Surrogate-model predictions

## tetragonal Ta2Ni(101) on B2 NdCd(100)
ML-r2SCAN+rVV10 results
work of separation: 3.58 J/m^2

## F-43m LiAlSi(110) on P42/mnm TiO2(110)
ML-r2SCAN+rVV10 results
work of separation: 1.23 J/m^2

## tetragonal MoO2(100) on cubic YP(100)
ML-r2SCAN+rVV10 results
work of separation: 1 J/m^2

## face-centered cubic Pb(100) on cubic SrPd2(100)
ML-r2SCAN+rVV10 results
work of separation: 1.74 J/m^2

## Au(001)/CaO(001)
ML-r2SCAN+rVV10 results
remark: this method failed a lab check: a work of adhesion's change between two substrates
work of separation: 0.91 J/m^2

## P4/mbm V3B2(110) on P63/mmc Zn(0001)
ML-r2SCAN+rVV10 results
work of separation: 3.5 J/m^2

## orthorhombic Zr2Se(010) on tetragonal MnPd(110)
ML-r2SCAN+rVV10 results
work of separation: 2.99 J/m^2

## Ca(111) on LaScO3(010) (orthorhombic perovskite structure)
ML-r2SCAN+rVV10 results
remark: this method failed a lab check: a work of adhesion's change between two substrates
work of separation: 1.82 J/m^2